Machine-learning estimates, not calculations

- wurtzite gallium(III) nitride [P6₃mc], O-for-N substitution adjacent to a Li interstitial defect: ML-hybrid DFT (HSE06) pair binding energy for (O(N)–Liᵢ)⁰ from O(N)¹⁺ + Liᵢ¹⁺ + 2 e⁻ (isolated defects minus complex) -0.33 eV
- HfO2 [Pca21], Cu on Hf's site next to Lu on Hf's site: surrogate hybrid DFT (HSE06) pair binding energy for (Cu(Hf)–Lu(Hf))⁴⁻ from Cu(Hf)³⁻ + Lu(Hf)¹⁻ (isolated defects minus complex) -0.28 eV